Surrogate-model predictions

Si2N2O in Cmc21, nearest-neighbor pair of interstitial Co and substitutional Mg on the Si sublattice by surrogate HSE06 → Fermi-level-dependent binding energy at the conduction band's bottom -0.46 eV
monoclinic Ga2O3, C interstitial beside an Y atom occupying a Ga site by ML-predicted HSE06 → reaction energy gain for Y_Ga(0) + C_i(0) → Y_Ga–C_i(0) 0.29 eV
zinc-blende GaAs in F-43m, In_Ga-K_Ga pair by ML-estimated HSE06 → stabilization energy of the pair in In_Ga(0) + K_Ga(0) → In_Ga–K_Ga(0) 0.08 eV
CdTe in F-43m, -1 state of W_Cd + V_Cd complex, zinc-blende by surrogate r2SCAN → rate-limiting migration barrier 1.79 eV
GaP in F-43m, Mo atom at an interstitial site in the +2 charge state, zinc-blende by ML-r2SCAN → diffusion barrier 1.23 eV
C-type Sc2O3, Y_Sc-V_O complex by ML-predicted HSE06 (remark: shallow levels aren't counted) → -2/-3 level relative to the VBM 5.69 eV
monoclinic HfO2, vacant Hf site beside La substituting for Hf by estimated HSE06 → binding energy (positive if they attract) (between neutral defects) 1.35 eV
rhombohedral LaAlO3, Be on La's site next to Ca on La's site by estimated HSE06 → pair binding energy (Be_La(+2) + Ca_La(-1) → Be_La–Ca_La(+1)) 0.6 eV